Machine-learning estimates, not calculations

compound	symmetry	system	method	result
monoclinic HfO2	P21/c	interstitial Cu next to interstitial N	surrogate HSE06	binding energy E$_{b}$ (Fermi level at the host's own trapped hole's level, positive if bound) -1.42 eV
tetragonal tin(II) oxide	-	$\mathrm{Mg_{Sn}}$-$\mathrm{Te_{O}}$ complex	ML-predicted HSE06	binding energy E$_{b}$ (Fermi energy at the conduction band edge, positive if bound) 0.23 eV
rutile SnO2	P42/mnm	Li on Sn's site next to Mg on Sn's site	ML-HSE06	binding energy E$_{b}$ ($\mathrm{Li_{Sn}}^{1-}$ + $\mathrm{Mg_{Sn}}^{2-}$ → ($\mathrm{Li_{Sn}}$–$\mathrm{Mg_{Sn}}$)$^{3-}$, positive if bound) 0.19 eV
gallium mononitride	-	$\mathrm{F_{N}}$-$\mathrm{Y_{Ga}}$ complex	ML-estimated HSE06	binding energy E$_{b}$ (neutral defects, positive if bound) 0.8 eV
4H-SiC	P63mc	Zn on Si's site next to a vacancy of C	ML-estimated HSE06	binding energy E$_{b}$ (Fermi energy at the valence band edge, positive if bound) 1.97 eV
elemental silicon	-	$\mathrm{Ga_{Si}}$-$\mathrm{Se_{Si}}$ complex	surrogate HSE06	binding energy E$_{b}$ ($\mathrm{Ga_{Si}}^{1-}$ + $\mathrm{Se_{Si}}^{2+}$ → ($\mathrm{Ga_{Si}}$–$\mathrm{Se_{Si}}$)$^{1+}$, positive if bound) 1.41 eV
α-Al2O3	R-3c	Hf on Al's site next to interstitial Cr	ML-HSE06	binding energy E$_{b}$ ($\mathrm{Hf_{Al}}^{1-}$ + $\mathrm{Cr_{i}}^{1-}$ → ($\mathrm{Hf_{Al}}$–$\mathrm{Cr_{i}}$)$^{2-}$, positive if bound) 1.53 eV
cubic scandium sesquioxide	Ia-3	$\mathrm{Ca_{Sc}}$-$\mathrm{F_{i}}$ complex	estimated HSE06	binding energy E$_{b}$ ($\mathrm{Ca_{Sc}}^{1-}$ + $\mathrm{F_{i}}^{1-}$ → ($\mathrm{Ca_{Sc}}$–$\mathrm{F_{i}}$)$^{2-}$, positive if bound) 0.07 eV
β-gallium sesquioxide	-	$\mathrm{Sc_{Ga}}$-$\mathrm{Sn_{Ga}}$ complex	estimated HSE06	binding energy E$_{b}$ ($\mathrm{Sc_{Ga}}^{0}$ + $\mathrm{Sn_{Ga}}^{1+}$ → ($\mathrm{Sc_{Ga}}$–$\mathrm{Sn_{Ga}}$)$^{1+}$, positive if bound) 0 eV
hexagonal boron nitride	-	$\mathrm{Cd_{B}}$-$\mathrm{P_{B}}$ complex	surrogate HSE06	binding energy E$_{b}$ ($\mathrm{Cd_{B}}^{1-}$ + $\mathrm{P_{B}}^{1+}$ → ($\mathrm{Cd_{B}}$–$\mathrm{P_{B}}$)$^{0}$, positive if bound) 1.46 eV
aluminium nitride	-	$\mathrm{P_{Al}}$-$\mathrm{H_{i}}$ complex	surrogate HSE06	binding energy E$_{b}$ ($\mathrm{P_{Al}}^{0}$ + $\mathrm{H_{i}}^{1-}$ → ($\mathrm{P_{Al}}$–$\mathrm{H_{i}}$)$^{1-}$, positive if bound) 0.98 eV
indium monophosphide	-	$\mathrm{Li_{In}}$-$\mathrm{V_{In}}$ complex	ML-HSE06	binding energy E$_{b}$ ($\mathrm{Li_{In}}^{2-}$ + $\mathrm{V_{In}}^{0}$ → ($\mathrm{Li_{In}}$–$\mathrm{V_{In}}$)$^{2-}$, positive if bound) 0.48 eV
monoclinic zirconium(IV) oxide	P2$_{1}$/c	$\mathrm{N_{O}}$-$\mathrm{S_{O}}$ complex	estimated HSE06	binding energy E$_{b}$ ($\mathrm{N_{O}}^{1+}$ + $\mathrm{S_{O}}^{2+}$ → ($\mathrm{N_{O}}$–$\mathrm{S_{O}}$)$^{3+}$, positive if bound) 2 eV
cadmium(II) telluride	-	$\mathrm{Ge_{Cd}}$-$\mathrm{Sn_{Cd}}$ complex	ML-estimated HSE06	binding energy E$_{b}$ ($\mathrm{Ge_{Cd}}^{0}$ + $\mathrm{Sn_{Cd}}^{0}$ → ($\mathrm{Ge_{Cd}}$–$\mathrm{Sn_{Cd}}$)$^{0}$, positive if bound) 0.26 eV
zircon-type hafnium(IV) silicate	-	$\mathrm{Sn_{Hf}}$-$\mathrm{W_{Si}}$ complex	surrogate HSE06	binding energy E$_{b}$ ($\mathrm{Sn_{Hf}}^{2-}$ + $\mathrm{W_{Si}}^{1-}$ → ($\mathrm{Sn_{Hf}}$–$\mathrm{W_{Si}}$)$^{3-}$, positive if bound) 0.19 eV
rhombohedral lanthanum aluminium oxide	-	$\mathrm{Na_{Al}}$-$\mathrm{Y_{Al}}$ complex	ML-predicted HSE06	binding energy E$_{b}$ (Fermi energy at the valence band edge, positive if bound) -0.08 eV